Read every value below as a machine-learned estimate of what the stated method would give, not as a calculation or measurement. Some random noise has been added.

Entry for the nearest-neighbour pair of S occupying one O site and Pd on the Ti sublattice in tetragonal SrTiO3: ML-predicted HSE06 pair binding energy (energy of the isolated neutral defects minus that of the neutral pair) = 1.4 eV.
Property: binding energy (energy released when two neutral defects form a neutral pair); system: substitutional In on the Si site in the first coordination shell of Cl at a site normally held by Si in silicon; ML-predicted HSE06 value: 2.44 eV.
The predicted work of separation for TiN(001)/La-ended La2SiO5(010) (X1 oxyorthosilicate structure) with C at a dose of 8.9e14 cm^-2 between film and substrate (remark: not checked against measurements), using ML-predicted r2SCAN, is 0.5 J/m².
We consider a monovacancy with one Ga and one Mg substituted in its first shell in silicon, for which the ML-predicted HSE06 total association energy (energy released when the vacancy and all dopants come together, all species neutral) is 3.55 eV.
Question: For In0.5Ga0.5As, with In and Ga in alternate (001) planes (the real alloy is mostly random) with Se substituting for As sitting right next to an interstitial vanadium atom, what is the pair stabilization energy (energy saved by combining two neutral defects into a neutral complex) in ML-predicted HSE06? Answer: 0.1 eV.
Using ML-predicted HSE06, we find that the binding energy (separated minus paired, all defects neutral) for a pair of adjacent defects in bixbyite Sc2O3 comprising the Mn-on-Sc substitution and an extra F atom between lattice sites is 1.3 eV.
As for an interface between Er3Si5 and Ge(110) containing an extra Co atom between lattice sites (remark: an idealized interface), the segregation energy (negative when the best interface site is more stable than a site inside the semiconductor) with ML-predicted r2SCAN comes out at -2.10 eV.
ML-predicted r2SCAN predicts the interfacial segregation energy for Sb substituting for Si in the interfacial region of Gd3Si5/SiGe(110) (remark: an idealized interface) to be -1.6 eV.
The entry for a single Al atom replacing Si in the interfacial region of Ca (fcc)/Si(001) (remark: an idealized interface) records the ML-predicted r2SCAN solute segregation energy (energy with the dopant at its preferred interface site less that with it in the semiconductor) as about -1.1 eV.
If you need the binding energy (energy released when two neutral defects form a neutral pair) for one Mo atom in an interstitial position and the Ti interstitial in adjacent positions in the Ge (Fd-3m) lattice, ML-predicted HSE06 gives 1.5 eV.
ML-predicted r2SCAN puts the work of adhesion (energy per area to part the interface into relaxed surfaces, leaving the impurity where the energy is lower) for the Ir(111)/ilmenite-type ZnTiO3(0001) junction incorporating 1/3 ML of Ti (remark: not checked against measurements) at 3.0 J/m2.
The ML-predicted r2SCAN+rVV10 prediction for the relaxed film-substrate work of separation of Pb(001) in contact with calcium hexaboride-type LaB6(111) across an interface containing a sheet density of 2.7e14 B atoms per cm² (remark: this method has passed no lab check, and failed one on pairs that react) is 1.11 J/m².
Applied to a defect pair in SiGe with substitutional Y on the Si site next to an interstitial F atom, ML-predicted HSE06 gives the binding energy (energy released when two neutral defects form a neutral pair) as 1.4 eV.
ML-predicted HSE06 | a pair of adjacent defects in SiGe, ordered as zinc blende (the real alloy is random) comprising one W atom in place of a host Ge atom and an interstitial Ni atom | binding energy (cost of moving the two defects far apart, all species neutral) | about 2.6 eV
Modelling monolayer WSe2 containing an adsorbed Na atom and an extra O atom on the monolayer as nearest neighbours with ML-predicted HSE06, one finds that the defect binding energy (pair and separate parts all uncharged, positive means bound) is 1.50 eV.
We report the ML-predicted HSE06 pair binding strength (energy by which the neutral pair lies below its separate neutral constituents) for the first-neighbour pair formed by the F-on-Mo substitution and substitutional Li on the Te site in monolayer MoTe2 as about 3.2 eV.
If you need the trapping energy (energy released when the neutral cluster binds one more neutral interstitial) for the defect in Si (Fd-3m) made by adding vanadium at an interstitial site to a vacancy with two Se on neighbouring lattice sites, ML-predicted HSE06 gives 2.0 eV.
